Surrogate-model predictions for materials that may not exist (not calculations)

[ML-r²SCAN] GaIrBaGe [R3m]: elastic constant C13 = 39 GPa